Surrogate-model predictions (not simulated directly):

At the ML-r2SCAN+rVV10 level, P213 RhSi(110) on C2/m Ga2O3(100) (remark: this method failed a lab check) shows an interfacial work of separation of 0.76 J m-2. According to ML-r²SCAN, tetragonal YCuAuGe2 in I-4m2, #119 has an unscreened plasma frequency of 4.74 eV. According to an ML model of the study of a defect (r2SCAN, against HSE06's band edges), a Mn dopant on a Ti site (Mn_{Ti}) in orthorhombic TiSnO4 in Cmmm, #65 (remark: further charges may be stable) has an energy of formation of the defect with the Fermi energy at the gap centre, in the growth limit that favours it of 0.10 eV. According to ML-r2SCAN+rVV10, amorphous Hf41Zr39La20 oxide (remark: a learned potential made the glass) has a material density of 7.22 g cm⁻³. At the ML-r2SCAN+rVV10 level, triclinic RbScSi4Se2S8 in P-1, #2 shows a me* of 3.9 m0. At the ML-r²SCAN level, hexagonal Sb16Se21S3 in P63/mcm, #193 shows a high-frequency dielectric constant ε∞ of 14.3. At the ML-RPBE level, the (100) surface of YBiO3 in Pnma shows a RPBE adsorption energy of H of 0.32 eV. At the ML-r²SCAN level, hexagonal Sr3Ca5ZnSb in P-6m2, #187 shows a bulk modulus of 19.9 GPa. At the ML model of a dielectric-dependent hybrid + spin-orbit coupling level, β-Al0.25In0.25Ga1.5O3/β-Al0.5In0.5GaO3 on β-In0.25Ga1.75O3(010) (remark: this method failed a lab check) shows a hole barrier from β-Al0.25In0.25Ga1.5O3 into β-Al0.5In0.5GaO3 of -0.17 eV. According to ML-r2SCAN+rVV10, ZnIn2Se4 in P-42m has a hole mass of 0.71 m0. At the ML-r2SCAN+rVV10 with HSE06 band edges level, the Tc(0001) (P63/mmc)/CaCN2(11-20) (R-3m) interface (remark: this method failed a lab check) shows an electron injection barrier of 1.99 eV. According to ML-r2SCAN with hybrid band edges, 4H-SiC with an a-Nb0.6Al0.4O1.8 overlayer (remark: a learned potential made the glass; this method failed a lab check) has an electron barrier from 4H-SiC into Nb0.6Al0.4O1.8 of -0.10 eV. According to ML-r²SCAN, tetragonal Ir3InGa2 in P4/mmm, #123 has a rigidity modulus of 75 GPa. According to ML-HSE, rhombohedral RbNdS2 in R-3m, #166 has a high-frequency dielectric constant ε∞ of 4.39. At the ML-r2SCANh level, monoclinic La2WO6 in P2/c, #13 (remark: without LO-TO splitting) shows a maximum zone-center phonon frequency (no LO-TO splitting) of 855 cm-1. At the ML-r²SCAN level, RbNd2CuS4 in Cmcm (at 300 K) shows a kL (no isotope scattering) of 2.33 W/m-K. According to ML-r²SCAN, tetragonal YScBN in P4/nmm, #129 has an unscreened plasma frequency of 3.29 eV. According to ML-r²SCAN, the a-SiO2/a-HfO2 heterostructure with a ternary oxide interlayer of 50 cation% Dy and 50 cation% Hg (remark: a learned potential made the glass; this method failed a lab check; the HfO2 is largely crystalline) has a change in threshold voltage of -0.663 V. At the ML-r²SCAN level, As and Rh on each other's sites in RhAs2 in P21/c (charge: 0) shows a close anti-site pair energy of 4.46 eV. At the ML-HSE06 on a learned potential's paths level, Va_{O} migration in monoclinic C11H14Cl2O in P21, #4 (ion charge: -2, path: the easiest) shows a migration barrier Em of 1.12 eV. At the ML-r²SCAN level, a dilute Rh solute in Al in Fm-3m shows an enthalpy of solution from the pure element of -2.19 eV. At the ML-r²SCAN level, Ti5Sn3 in contact with Si(100), with Hf segregation shows a specific interfacial energy of 0.04 J m-2. At the ML-r²SCAN level, PdZn in Pm-3m shows an intrinsic resistivity at 300 K of 4.35 uOhm cm. According to ML-r²SCAN, a single P ↔ Rh site swap in rhombohedral LaRhP2 in R-3m, #166 (charge: 0) has a close anti-site pair energy of 3.03 eV.